README: all listed values are machine-learned estimates of what the stated method would give and should not be cited as calculations or measurements. Some random noise has been added.

The ML-r2SCAN data give the work of separation after relaxation for NiAl(110) on CoSi2(110) (fluorite structure) with 8.4 atoms/nm² of Cl trapped beneath the film (remark: not checked against measurements) as 0.0 J/m2.
Here the work of separation (relaxed separated slabs minus the joined interface, per unit area, with the impurity on its preferred side) for an interface holding 10.4 H atoms per square nanometre between TiN(001) and rhombohedral trifluoride-type AlF3(01-12) (remark: not checked against measurements) is given by ML-r2SCAN as about 0.8 J/m2.
For N-ended ε-Fe2N-type Ta2N(11-21) covered first with an amount of Ti equivalent to 0.21 ML and then with Ni(111) (remark: this method has passed no lab check, and failed one on pairs that react), ML-r2SCAN+rVV10 gives the relaxed film-substrate work of separation as 2.7 J/m².
According to ML-r2SCAN+rVV10, the relaxed work of separation for an overlayer of Co(0001) on Ta-ended tungsten carbide-type TaN(10-11) with 0.13 ML of S at the buried interface (remark: this method has passed no lab check, and failed one on pairs that react) equals 3.5 J/m².
The work of separation (relaxed, with the impurity staying on whichever surface gives the lower energy) for a layer of Mg(0001) on a substrate of YOF(0001) (rhombohedral oxyfluoride structure) with 10.4 atoms/nm² of B sandwiched between them (remark: not checked against measurements), according to ML-r2SCAN, is 1.0 J/m².
For the interface between Al(001) and Ga2O3(010) (β-gallia structure) containing 13.1 atoms of N per square nanometre (remark: this method failed a lab check: a work of adhesion's change between two substrates), the relaxed separation work (lower of the values for leaving the impurity on the film or on the substrate) at the ML-r2SCAN+rVV10 level of theory is 2.25 J/m2.
Method: ML-r2SCAN+rVV10; property: relaxed interfacial work of separation; structure: Mo(110) deposited over 9.2 B atoms per square nanometre on TaN-ended Ta2N(10-11) (ε-Fe2N structure) (remark: this method has passed no lab check, and failed one on pairs that react); value: about 4.1 J/m2.
Modelling the Fe(110)/CaO(001) (rock salt structure) junction incorporating Cr impurities at 3.5e14 cm⁻² (remark: not checked against measurements) with ML-r2SCAN, one finds that the work of separation (relaxed separated slabs minus the joined interface, per unit area, with the impurity on its preferred side) is 1.7 J/m².
As for Zn(0001) in contact with NbB(111) (CrB structure) across an interface containing a sheet density of 8.5e14 N atoms per cm² (remark: not checked against measurements), the work of separation (relaxed, with the impurity staying on whichever surface gives the lower energy) with ML-r2SCAN comes out at 0.6 J/m2.
